Rough figures, taken from calculations and perturbed at random.

The entry for Li on AlGaN2(10-10) (remark: this method failed its lab check) records the approximate r2SCAN with HSE06 band edges p-type Schottky barrier height as about 1.69 eV.
The entry for an InSe/WTeSe heterobilayer (remark: this method failed a lab check: barrier for holes) records the approximate r2SCAN+rVV10 with HSE06 band edges VBO (WTeSe relative to InSe) as 1.02 eV.
The approximate HSE06 functional places the ΔE_seg (In0.5Ga0.5P bulk → interface) for Sb substituting for P at the In0.5Al0.5P/In0.5Ga0.5P(001) heterointerface (1.55 x 10^14 cm^-2) at 0.0 eV.
With the approximate PBE0 functional, the transition level ε(+/3+) measured from the VBM for the complex formed by an O-site vacancy and a Cl substitutional on O in O1 Zn1 works out to about 1.58 eV.
We consider Sn on SiGe(110), for which the approximate r2SCAN with HSE06 band edges n-type Schottky barrier height is about 0.96 eV.
Checked the approximate PBE0 transition level ε(+/2+) measured from the VBM for Mg on Al's site next to a vacancy of Al in theta-Al2O3 (C2/m) (remark: Mg_Al–v_Al(+2) can rearrange into a lower defect; the host may rearrange around Mg_Al–v_Al(+2); the host may rearrange around Mg_Al–v_Al(+1); Mg_Al–v_Al can rearrange into a lower defect) and got 1.26 eV.
In this work, the E_b for neutral pair from neutral constituents (energy released on pairing) for C on O's site next to Y on Al's site in α-Al2O3 (R-3c) at the approximate HSE06 level is about 0.49 eV.
